Machine-learning estimates, not calculations

At the ML-predicted HSE06 level, a Na–Hf defect pair (Na_i–Hf_Y) in bixbyite yttria shows a pair binding energy (energy released on pairing) for Hf_Y′ + Na_i^{×} ⇌ (Hf_Y-Na_i)′ of 0.36 eV.
According to ML-HSE06, a C–B defect pair (CO–BHf) in monoclinic hafnia (P2_1/c) has a pair binding energy (energy released on pairing) for B_Hf′ + C_O^{••••••} ⇌ (B_Hf-C_O)^{•••••} of 4.26 eV.
According to surrogate HSE06, a Mg–Ga defect pair (MgSi–GaSi) in sinoite (disilicon dinitride oxide) has a pair binding energy (energy released on pairing) for Ga_Si′ + Mg_Si′′ ⇌ (Ga_Si-Mg_Si)′′′ of -1.59 eV.
According to surrogate HSE06, a W–Mo defect pair (WGa–MoGa) in gallium(III) arsenide has a pair binding energy (energy released on pairing) for Mo_Ga^{×} + W_Ga^{•} ⇌ (Mo_Ga-W_Ga)^{•} of 0.31 eV.
According to ML-HSE06, a P–Mg defect pair (PO–MgAl) in α-aluminum oxide (R-3c) has a pair binding energy (energy released on pairing) for Mg_Al′ + P_O^{•••} ⇌ (Mg_Al-P_O)^{••} of 1.81 eV.
At the ML-HSE06 level, a Ge–As defect pair (GeIn–AsO) in c-indium(III) oxide shows a pair binding energy (energy released on pairing) for As_O^{•••} + Ge_In^{•} ⇌ (As_O-Ge_In)^{••••} of -0.1 eV.
At the surrogate HSE06 level, a Te–Se defect pair (TeO–SeO) in wurtzite beryllia (P6_3mc) shows a pair binding energy (energy released on pairing) for Se_O^{×} + Te_O^{×} ⇌ (Se_O-Te_O)^{×} of 0.44 eV.
At the ML-estimated HSE06 level, a N–Ag defect pair (NO–AgGa) in β-gallium(III) oxide shows a pair binding energy (energy released on pairing) for Fermi level at the host's own trapped hole's level of 1.96 eV.
At the estimated HSE06 level, a Nb–Ag defect pair (NbIn–AgIn) in IGZO (P2/m) (ordered mixed crystal) shows a pair binding energy (energy released on pairing) for Ag_In^{×} + Nb_In^{••} ⇌ (Ag_In-Nb_In)^{••} of 0.32 eV.
At the surrogate HSE06 level, a C–vacancy defect pair (C_i–V_Zn) in zinc(II) oxide shows a pair binding energy (energy released on pairing) for V_Zn^{×} + C_i^{••} ⇌ (V_Zn-C_i)^{••} of 3.76 eV.
At the ML-HSE06 level, Ta on Ga's site next to interstitial Ga in wurtzite GaN (P63mc) shows a pair binding energy (energy released on pairing) for Ta_Ga^{••} + Ga_i^{•} ⇌ (Ta_Ga-Ga_i)^{•••} of 0 eV.
According to surrogate HSE06, a Sr–Re defect pair (SrC–ReSi) in 4H-silicon carbide has a pair binding energy (energy released on pairing) for Re_Si^{×} + Sr_C′′ ⇌ (Re_Si-Sr_C)′′ of 1.35 eV.
At the estimated HSE06 level, an O–Cl defect pair (OF–ClF) in α-calcium fluoride shows a pair binding energy (energy released on pairing) for neutral defects of 0.71 eV.
At the ML-HSE06 level, a K–Lu defect pair (K_i–Lu_Si) in α-quartz silicon dioxide shows a pair binding energy (energy released on pairing) for Lu_Si′ + K_i^{•} ⇌ (Lu_Si-K_i)^{×} of 1.41 eV.
At the ML-estimated HSE06 level, a P–As defect pair (PTe–AsTe) in cadmium telluride shows a pair binding energy (energy released on pairing) for EF at midgap of -0.16 eV.
According to surrogate HSE06, a S–Ge defect pair (SP–GeIn) in indium(III) phosphide has a pair binding energy (energy released on pairing) for Ge_In^{•} + S_P^{•} ⇌ (Ge_In-S_P)^{••} of -0.57 eV.
According to ML-predicted HSE06, interstitial Be next to interstitial Cu in ZrSiO4 (I41/amd) has a pair binding energy (energy released on pairing) for neutral defects of 0.85 eV.
According to estimated HSE06, a La–Zn defect pair (La_i–Zn_La) in A-type lanthana has a pair binding energy (energy released on pairing) for Zn_La′ + La_i^{×} ⇌ (Zn_La-La_i)′ of 1.82 eV.
At the estimated HSE06 level, a Be–As defect pair (BeGe–AsO) in tetragonal germania shows a pair binding energy (energy released on pairing) for As_O′ + Be_Ge′′ ⇌ (As_O-Be_Ge)′′′ of -0.6 eV.
According to ML-HSE06, a K–Mg defect pair (K_i–Mg_Al) in aluminum nitride has a pair binding energy (energy released on pairing) for neutral defects of 5.72 eV.
According to ML-HSE06, a Zr–Hf defect pair (ZrZn–HfZn) in zinc-blende ZnS has a pair binding energy (energy released on pairing) for Hf_Zn^{••} + Zr_Zn^{×} ⇌ (Hf_Zn-Zr_Zn)^{••} of 0.4 eV.
According to ML-estimated HSE06, a Cl–In defect pair (Cl_i–In_Si) in silicon has a pair binding energy (energy released on pairing) for In_Si′ + Cl_i^{•} ⇌ (In_Si-Cl_i)^{×} of 0.73 eV.
According to ML-predicted HSE06, a vacancy–In defect pair (VSe–InZn) in zinc(II) selenide has a pair binding energy (energy released on pairing) for neutral defects of 0.8 eV.
According to surrogate HSE06, a Sc–C defect pair (ScAl–CAs) in aluminum arsenide has a pair binding energy (energy released on pairing) for EF at midgap of 0.18 eV.